Estimates for ideal, clean interfaces

With estimated r²SCAN+rVV10, we obtain for I41/a CaWO4(001) on I-42m NiSi3P4(100) a work of separation (WoS) of 0.41 J/m2.
With estimated r²SCAN+rVV10, we obtain for R-3m Sb(0001) on Pm-3m TiRu(100) a work of separation (WoS) of 2.65 J/m2.
With estimated r²SCAN+rVV10, we obtain for tetragonal TaAs (103)/monoclinic HfO2 (10-1) (remark: this method failed a lab check: work of separation) a work of separation (WoS) of 1 J/m2.
With estimated r²SCAN+rVV10, we obtain for rhombohedral LaAlO3 (01-12)/cubic YN (100) a work of separation (WoS) of 0.89 J/m2.
With estimated r²SCAN+rVV10, we obtain for cubic LaPb3 (110)/orthorhombic Sr3SiO (001) (remark: this method failed a lab check: work of separation) a work of separation (WoS) of 1.35 J/m2.
Calculations on Be(0001) on Nb2O5(110) (B-type pentoxide structure) with estimated r²SCAN+rVV10 (remark: this method failed a lab check: a work of adhesion's change between two substrates) yield an interfacial cleavage energy of 1.1 J/m2.
With estimated r²SCAN+rVV10, we obtain for Pm-3n Mo3Si(111) on P4/mmm TaRu(110) a work of separation (WoS) of 4.73 J/m2.
Calculations on cubic Mo (111)/hexagonal WSe2 (0001) with estimated r²SCAN+rVV10 (remark: this method failed a lab check: work of separation) yield a work of separation (WoS) of 1.11 J/m2.